Machine-learning estimates, not calculations

At the ML-HSE06 hybrid DFT level, the complex formed by an As-on-O substitution and a Sr-on-Zr substitution in monoclinic ZrO2 (P21/c, monoclinic) shows a pair binding energy ((As_O-Sr_Zr)[3+] from As_O[5+] + Sr_Zr[2−], positive means attraction) of 2.84 eV.
According to ML-estimated HSE06 hybrid DFT, Cu_i migration in monoclinic HfO2 (singly negative) has a migration barrier of 1.92 eV.
At the ML-HSE06 hybrid DFT level, the complex formed by a Cd-on-La substitution and a Mg-on-La substitution in A-La2O3 (remark: shallow levels aren't counted) shows a (0/2−) defect level above the top of the valence band of 1.06 eV.
According to estimated HSE06 hybrid DFT, the complex formed by a Sr-on-Zn substitution and a Zr-on-In substitution in InGaZnO4 (P2/m, monoclinic) (ordered alloy phase) has a pair binding energy (neutral defects, positive means attraction) of 0.12 eV.